crystal; symmetry; functional; result
La2Cd3Al4Si2; Cmmm; ML-DFT (r2SCAN); B/G ratio 1.8
monoclinic Fe7TiSb14O43; C2/m; ML-DFT (r2SCAN); E_coh 4.6 eV per atom